None of the values below was calculated or measured; each is a machine-learned estimate of what the named method would yield. Some random noise has been added.

For reference, the ML-r2SCAN meta-GGA interface segregation energy for an interstitial iron atom at the boundary between SiGe(110) and a film of TaSi2 (CrSi2 type) (remark: an idealized interface) is about -2.8 eV.
ML-r2SCAN meta-GGA interfacial work of separation (both surfaces relaxed, impurity retained by the one that binds it more strongly) for Cu(111) on TiN(001) with 5.6 sulfur atoms per square nanometre between them (remark: not checked against measurements): 0.8 J m-2.
When an interface holding hydrogen at a dose of 9.0e14 cm^-2 between Cr(110) and YAlO3(001) (remark: this method failed a lab check: a work of adhesion's change between two substrates) is treated with ML-r2SCAN+rVV10, the relaxed interfacial work of separation is about 1.6 J m-2.
With the ML-r2SCAN meta-GGA functional, the segregation energy (dopant energy at the best interface site minus that inside the semiconductor) for the Sc_i defect at the Sr5Ge3/SiGe(100) interface (remark: an idealized interface) works out to -1.6 eV.
Q: What is the ML-HSE06 hybrid DFT incremental interstitial binding energy for the complex formed when nickel at an interstitial site joins a dopant-vacancy complex of composition Be3V in silicon-I (remark: all defects neutral)? A: about 1.50 eV.
If ML-r2SCAN meta-GGA is used for the Ru_i defect at the interface of WSi2 on SiGe(100) (remark: an idealized interface), the resulting segregation energy (minimum dopant energy over interface sites minus its energy within the semiconductor) is -2.5 eV.
